Properties predicted by machine learning for possibly hypothetical materials (not first-principles results).

[ML-r²SCAN+rVV10] C16H14Cl2N2 (P21/c, no. 14): hole mass = 6.1 m_e
[ML-r²SCAN] YGe contact on Ga2AsSb(110): interface energy = -0.13 J/m²
[ML-HSE06] Co2IrNi2 (Immm, no. 71): estimated band gap = 0.00 eV
[ML-r²SCAN] GeN4P2 (Ama2, no. 40): shear modulus = 88 GPa
[ML-r²SCAN] ZnGa (P6/mmm): shear modulus = 24.5 GPa
[ML-r²SCAN] crystalline VN/amorphous Al2O3, with 4.5 O/nm² at the interface (remark: a learned potential made the glass; this method failed a lab check): effective work function = 5.59 eV
[ML-r²SCAN+rVV10 with HSE06 band edges] CdZnTe2(100) (P-4m2) [zincblende (110)]/HfS2(0001) (P-3m1) heterointerface, fit 2: valence offset (film less substrate) = 1.35 eV
[ML-r²SCAN] GaLaLiZn6 (P4mm, no. 99): phonon-limited resistivity at 300 K = 20.2 μΩ cm
[ML-HSE06] KCrP2SeS6 (P-1), As on S's site (remark: further charges may be stable): transition level above valence band (0/-1) = 1.51 eV
[ML-r²SCAN with HSE06's shift] melt-quenched amorphous zirconium hafnium lanthanum oxynitride (Hf/(Zr+Hf+La) = 0.37, La/(Zr+Hf+La) = 0.24, N/(N+O) = 0.18) (remark: a learned potential made the glass; this method failed a lab check): estimated Tauc gap = 3.79 eV
[ML-r²SCAN+rVV10] Bi4Pb3Rh3(10-14) slab (R-3, no. 148): surface energy = 0.75 J/m2
[ML-HSE06] GaSb (P42/mnm, no. 136), lithium substitutional on antimony (remark: further charges may be stable): transition level above valence band (0/-1) = 0.10 eV
[ML-r²SCAN] BaMgSe4Zn2(102) slab (I-42m, no. 121): ionization energy = 5.38 eV
[ML-r²SCAN] BeGe2Ti3N6 (C2/m): bulk modulus = 203 GPa
[ML-r²SCAN] Ge2IrZr9 (P4/mmm, no. 123): formation energy = -0.44 eV/atom
[ML-r²SCAN+rVV10] N2PuSr (R-3m, no. 166), temperature: 300: mean lattice thermal conductivity with one isotope of each element at 300 K by the Boltzmann equation in r2SCAN = 9.3 W/(m K)